Surrogate-model predictions

At the ML-r2SCAN+rVV10 level, Fm-3m Th(110) on Fd-3m Lu2Sn2O7(110) (remark: this method failed a lab check: work of separation) shows a W_sep of 4.5 J/m^2.
According to ML-r2SCAN+rVV10, the CoGe2(110)/Li2S(110) interface (remark: this method failed a lab check: work of separation) has a W_sep of 0.9 J/m^2.
At the ML-r2SCAN+rVV10 level, the PdCoO2(01-12)/ZrTe3(001) interface shows a W_sep of 0.8 J/m^2.
At the ML-r2SCAN+rVV10 level, the Ni3S2(10-11)/Tc(0001) interface shows a W_sep of 3 J/m^2.
According to ML-r2SCAN+rVV10, the zinc-blende BN(111)B/BaI2(001) interface has a W_sep of 0.7 J/m^2.
At the ML-r2SCAN+rVV10 level, Fm-3m CaTe(100) on P4/nmm LaCuOS(001) shows a W_sep of 0.9 J/m^2.
According to ML-r2SCAN+rVV10, the LaCuO3(01-12)/Au(100) interface has a W_sep of 1.6 J/m^2.
At the ML-r2SCAN+rVV10 level, Cu(111) deposited on Sn-terminated Zr2SnC(0001) (remark: this method has passed no lab check, and failed one on pairs that react) shows a W_sep of 2.7 J/m^2.
According to ML-r2SCAN+rVV10, P4/mmm CuAu(101) on Pmmn TaNi3(010) has a W_sep of 3.5 J/m^2.
According to ML-r2SCAN+rVV10, Fm-3m NbN(100) on P63/mmc Ti3AlC2(0001) has a W_sep of 3.6 J/m^2.
At the ML-r2SCAN+rVV10 level, C2/m Al2O3(100) on R-3m Ba2NF(01-12) shows a W_sep of 0.4 J/m^2.
According to ML-r2SCAN+rVV10, Ti(0001) deposited on W2B(101) (remark: this method has passed no lab check, and failed one on pairs that react) has a W_sep of 5.8 J/m^2.
At the ML-r2SCAN+rVV10 level, the Pt2Si(101)/Lu(0001) interface shows a W_sep of 3.9 J/m^2.
At the ML-r2SCAN+rVV10 level, the MgB2(10-10)/CaPtF6(01-12) interface (remark: this method failed a lab check: work of separation) shows a W_sep of 4.2 J/m^2.
According to ML-r2SCAN+rVV10, La(111) deposited on Al2SiO5(001) (remark: this method failed a lab check: a work of adhesion's change between two substrates) has a W_sep of 1.8 J/m^2.
At the ML-r2SCAN+rVV10 level, the Hf(0001)/Sb2Te(0001) interface shows a W_sep of 1.9 J/m^2.
According to ML-r2SCAN+rVV10, the Nb5Te4(110)/KH(100) interface (remark: this method failed a lab check: work of separation) has a W_sep of 0.3 J/m^2.
According to ML-r2SCAN+rVV10, the Nb3Sn(110)/CaPtO3(110) interface (remark: this method failed a lab check: work of separation) has a W_sep of 5.1 J/m^2.
At the ML-r2SCAN+rVV10 level, the Ru(10-11)/PrN(100) interface (remark: this method failed a lab check: work of separation) shows a W_sep of 2.8 J/m^2.
At the ML-r2SCAN+rVV10 level, the Na(111)/ThSe(100) interface shows a W_sep of 0.4 J/m^2.
According to ML-r2SCAN+rVV10, the Si(110)/GdGaO3(100) interface has a W_sep of 2 J/m^2.
At the ML-r2SCAN+rVV10 level, the Mg(0001)/Pd4Se(110) interface shows a W_sep of 3.4 J/m^2.
According to ML-r2SCAN+rVV10, the Pm(0001)/TaB(111) interface has a W_sep of 3.2 J/m^2.
According to ML-r2SCAN+rVV10, W(110) on Sc-ended ScB2(0001) (aluminium diboride structure) (remark: this method has passed no lab check, and failed one on pairs that react) has a W_sep of 4 J/m^2.